Machine-learning estimates, not calculations

When F on O's site next to Na on Al's site in theta-Al2O3 (C2/m) is calculated with ML-predicted HSE06 (remark: shallow levels aren't counted), the acceptor ionization energy (1-/0) is 1.06 eV.